Rough figures, taken from calculations and perturbed at random.

The valence-band offset (GaSb minus In0.75Al0.25As0.75Sb0.25) that approximate HSE06+SOC assigns to the junction between GaSb and In0.75Al0.25As0.75Sb0.25 on GaSb(001) is 0.57 eV.
The value we adopt for the approximate HSE association energy ((Ga_Si-S_Si)[0] formed from Ga_Si[−] + S_Si[+], > 0 is attractive) of Ga on Si's site next to S on Si's site in diamond cubic Si (Fd-3m) is 1.41 eV.
The predicted association energy ((H_i-H_i)[2+] formed from H_i[+] + H_i[+], > 0 is attractive) for the H_i–H_i pair in tetragonal germania, using approximate PBE0, is about -0.27 eV.
The short answer is that the approximate HSE E_seg (relative to bulk Al0.5Ga0.5As) for B in place of Al or Ga at the interface of Al0.5Ga0.5As on GaAs(001) (1.56×10¹⁴ per cm²) is about -0.1 eV.
The transition level ε(2+/0) measured from the VBM that approximate HSE assigns to S on N's site next to interstitial H in wurtzite GaN (P63mc) is about 1.9 eV.
The entry for the Cu Σ11(332) grain boundary with C at interstitial site 1 and O substituted at the loose site records the approximate r2SCAN (Ansatz, on a learned potential's structure, grain ang: 15, mesh ang: 32, relaxed ang: 11) mean segregation energy ΔE_seg per point defect as about -0.8 eV.
In the case of the Al_Si–V_N pair in sinoite (disilicon dinitride oxide) (remark: Al_Si–v_N can rearrange into a lower defect; v_N(0) can rearrange into a lower defect; v_N can rearrange into a lower defect), the association energy (neutral pair from neutral constituents, > 0 is attractive) from approximate HSE is 4.29 eV.
The short answer is that the approximate r²SCAN migration barrier height along [0 0 1] for sodium hopping between interstitial positions in wurtzite gallium(III) nitride (charge state +1) is about 2.69 eV.
Within approximate HSE, the association energy (Fermi level in the middle of the gap, > 0 is attractive) for the Zn_Si–Fe_i pair in diamond cubic silicon comes to about 1.46 eV.
In the approximate HSE description of the F_O–Y_Zr pair in zircon-type ZrSiO4, the association energy (Fermi level in the middle of the gap, > 0 is attractive) is about 0.61 eV.
The approximate r²SCAN 2D migration barrier in the (0 0 1) plane for sodium hopping between interstitial positions in bulk 2H-molybdenum disulphide (charge state +1) (remark: r2SCAN's barrier changed by -0.16 eV from the smaller supercell to the larger, so it may not be converged in the cell's size) is 1.34 eV.
For selenium substituted for silicon at site 2 (next to 2 Ge and 2 Si) in atomic plane 2 of wide sample 7 of an amorphous Ti0.50(Si,Ge)0.50 contact on Si0.5Ge0.5, the ΔE_seg (bulk reference) expected from approximate HSE06+SOC is about -1.82 eV.
As for the Zr_Al–V_Al pair in wurtzite aluminum nitride (remark: at or just beyond a band edge in HSE06), the transition level ε(2−/3−) measured from the VBM with approximate HSE comes out at 6.20 eV.
